Machine-learning estimates, not calculations

Sn(110) [I41/amd] grown on TiAl3(112) [I4/mmm] was studied in surrogate r2SCAN+rVV10, where its interface separation energy equals 1.74 J/m^2. Pm-3m MgAu(110) on Pm-3m NbRh3(110) was studied in surrogate r2SCAN+rVV10, where its interface separation energy equals 3.07 J/m^2. Within surrogate r2SCAN+rVV10, Tl(0001) on a Nb2C(0001) substrate (remark: this method has passed no lab check, and failed one on pairs that react) is found to have a work of interfacial separation per unit area of 2.35 J/m^2. Within surrogate r2SCAN+rVV10, Ta(110) on B-ended Ta2B(001) (CuAl2 structure) (remark: this method has passed no lab check, and failed one on pairs that react) is found to have a work of interfacial separation per unit area of 5.44 J/m^2. Ta2GaC(0001) [P63/mmc] grown on Li2Se(111) [Fm-3m] was studied in surrogate r2SCAN+rVV10 (remark: this method failed a lab check: work of separation), where its interface separation energy equals 1 J/m^2. ErMg(100) [Pm-3m] grown on Ru(10-10) [P63/mmc] was studied in surrogate r2SCAN+rVV10, where its interface separation energy equals 4.1 J/m^2. Fm-3m KI(110) on I-42d ZnCN2(110) was studied in surrogate r2SCAN+rVV10, where its interface separation energy equals 0.39 J/m^2. Within surrogate r2SCAN+rVV10, Hf5Si3(10-10) [P63/mcm] grown on Cs(110) [Im-3m] is found to have an interface separation energy of 0.85 J/m^2. Pt2Te3(0001) [R-3m] grown on Na(100) [Im-3m] was studied in surrogate r2SCAN+rVV10, where its interface separation energy equals 0.78 J/m^2. Within surrogate r2SCAN+rVV10, Pm-3m Cu3Au(111) on P63/mmc MgMoN2(10-10) (remark: this method failed a lab check: work of separation) is found to have an interface separation energy of 1.69 J/m^2. Ti2C(110) [Fd-3m] grown on Sr2In2O5(100) [Ima2] was studied in surrogate r2SCAN+rVV10 (remark: this method failed a lab check: work of separation), where its interface separation energy equals 5.73 J/m^2. Within surrogate r2SCAN+rVV10, Ni3S2(21-31) [R32] grown on YbIn(111) [Pm-3m] is found to have an interface separation energy of 1.9 J/m^2. Within surrogate r2SCAN+rVV10, P63/mmc Ti(10-10) on Pbcn Mo2C(111) is found to have an interface separation energy of 5.21 J/m^2. Within surrogate r2SCAN+rVV10, Ru2Si(100) [Pnma] grown on Rh2P(110) [Fm-3m] is found to have an interface separation energy of 3.76 J/m^2. Within surrogate r2SCAN+rVV10, Ru(0001) [P63/mmc] grown on NbAu2(11-20) [P6/mmm] is found to have an interface separation energy of 4.39 J/m^2. Within surrogate r2SCAN+rVV10, Ti(0001) [P63/mmc] grown on WN(0001) [P-6m2] is found to have an interface separation energy of 7.63 J/m^2.